Surrogate-model predictions

{"compound": "α-quartz SiO2", "space_group": "P3221", "system": "Hf on Si's site next to Sr on Si's site", "method": "estimated DFT-HSE06", "binding energy E_b (> 0 is attractive) for neutral defects [eV]": 1.16}
{"compound": "calcium fluoride", "space_group": "Fm-3m, No. 225", "system": "Mg_Ca–Na_Ca pair", "method": "ML-estimated DFT-HSE06", "binding energy E_b (> 0 is attractive) for neutral defects [eV]": 0.42}
{"compound": "IGZO", "space_group": "P2/m, No. 10", "system": "La_In–Ta_In pair, an ordered alloy", "method": "ML-estimated DFT-HSE06", "binding energy E_b (> 0 is attractive) for neutral defects [eV]": 0.19}
{"compound": "wurtzite zinc oxide", "space_group": "P6_3mc, No. 186", "system": "As_O–Na_Zn pair", "method": "ML-DFT-HSE06", "binding energy E_b (> 0 is attractive) for As_O[3+] + Na_Zn[1-] + h⁺ ⇌ (As_O–Na_Zn)[3+] [eV]": 3.22}